Q: What does ML-DFT-r2SCAN give for paired Pd-on-Hf and Hf-on-Pd antisites in tetragonal Hf2 Mo1 Pd1 (space group #123) (charge: 0)?
A: The defect formation energy E_form of a closely spaced antisite pair is 2.02 eV.

Q: What does ML-DFT-r2SCAN give for paired Au-on-Pt and Pt-on-Au antisites in orthorhombic Au5 Cu1 Pt2 Sr2 (space group #24) (charge: 0)?
A: The defect formation energy E_form of a closely spaced antisite pair is 0.03 eV.